junction between Cd0.375Hg0.625Se and Al0.25Ga0.75As0.125Sb0.875, pseudomorphic on InP(001) by ML-HSE06+SOC (remark: this method failed a lab check) → hole barrier from the first layer into the second -0.81 eV
amorphous Y0.58Zr0.42O1.71 by ML-r2SCAN+rVV10 (remark: a learned potential made the glass) → Young's modulus 125 GPa